Estimates from a network trained on simulations for possibly hypothetical materials:

KRbHo2Zn2Se3S3 (Cmcm); ML-r2SCAN and r2SCAN+rVV10; high-frequency relative permittivity: 5.01
Al$_{0.8}$Ge$_{0.2}$O$_{1.6}$/single-layer WS$_{2}$ interface; ML-r2SCAN with hybrid band edges (remark: a learned potential made the glass; this method failed a lab check); electron barrier height: 1.24 eV
Na$_{2}$Hf$_{3}$O$_{6}$(O$_{2}$) (P2$_{1}$/m, #11); ML-r2SCAN0; high-frequency relative permittivity: 2.94
C$_{18}$H$_{34}$CoTi$_{4}$O$_{14}$ (P-1, #2); ML-HSE; estimated E$_{gap}$: 3.23 eV
Ra2YbPuO6 (Fm-3m), T/K = 300; ML-r2SCAN+U; lattice thermal conductivity κ$_{l}$ in the absence of isotopic disorder: 4.6 W/(m·K)
neodymium tungsten sulfide (NdW$_{6}$S$_{8}$) (R-3, #148); ML-r2SCAN+rVV10; bulk modulus K: 110 GPa
cadmium nickel fluoride (CdNiF$_{6}$) (I-42d, #122); ML-r2SCAN+U (remark: without LO-TO splitting); highest optical phonon frequency at Γ: 669 cm-1
RuGa in contact with ZnSe(001); ML-r2SCAN with HSE06 band edges (remark: this method failed a lab check); φ$_{Bn}$: 1.21 eV
single-layer Sb$_{2}$Te$_{3}$ on a ZrSiSe electrode; ML-r2SCAN+rVV10 with HSE06 band edges (remark: this method failed a lab check); φ$_{Bn}$: 0.33 eV
sperrylite (platinum diarsenide), C substitutional on As (C$_{As}$), growth conditions most conducive to defect formation; ML-r2SCAN with HSE06 band edges (remark: further charges may be stable); formation energy for E$_{F}$ in the middle of the band gap: 3.47 eV
BaMnSbF (100) (P4/nmm, #129), from the bulk band edges; ML-r²SCAN; ionisation energy: 3.48 eV
amorphous Al42Si34Y24 oxide; ML-r²SCAN (remark: a learned potential made the glass); E$_{form}$: -3.23 eV per atom
amorphous B75Sb25 oxide; ML-r2SCAN+rVV10 (remark: a learned potential made the glass); mass density (ρ): 3.07 g/cm^3
a-Si$_{34.2}$Lu$_{2.2}$O$_{47.7}$N$_{15.9}$; ML-r²SCAN (remark: a learned potential made the glass); static relative permittivity ε$_{r}$: 5.51
titanium nickel copper silicide (TiNiCuSi$_{2}$) (P4/nmm, #129); ML-r²SCAN; bulk modulus K: 168 GPa
Ba2ScInSe5 (Cmc21); ML-r2SCAN and r2SCAN+rVV10; high-frequency relative permittivity: 6.42
Cu-Y compound Cu$_{3}$Y (Pmmn, #59), V$_{Cu}$ migration, path: the easiest; ML-r2SCAN on a learned potential's paths; migration energy ΔE$_{m}$: 0.54 eV
Ni$_{3}$Si$_{3}$Sn$_{2}$ (Pmmm, #47); ML-r²SCAN; shear modulus: 42.5 GPa
film of V$_{3}$Sn(100) [Pm-3n] on Pd$_{3}$S(001) [Cmcm]; ML-r2SCAN+rVV10 (remark: this method failed a lab check); ideal work of separation: 3.89 J m-2
RuAl(110) on Hf-ended SrHfO3(101) (orthorhombic perovskite structure); ML-r2SCAN+rVV10 with HSE06 band edges; φ$_{Bn}$: 2.67 eV
film of CdSe(10-10) [P6$_{3}$mc] on Cu$_{2}$CdSiTe$_{4}$(001) [I-42m]; ML-r2SCAN+rVV10 (remark: this method failed a lab check); ideal work of separation: 0.47 J m-2
a-Nb-Sc-La-O (cation ratio Nb:Sc:La = 56:33:11); ML-r2SCAN+rVV10 (remark: a learned potential made the glass); modulus of elasticity in tension: 93 GPa
HfGeO4 (P1), Hf migration by the vacancy mechanism, charge: 3, path: the easiest; ML-r2SCAN on a learned potential's paths; migration energy ΔE$_{m}$: 3.18 eV
K(110) on NaCl(110) (rock salt structure); ML-r2SCAN+rVV10 (remark: this method failed a lab check); ideal work of separation: 0.24 J m-2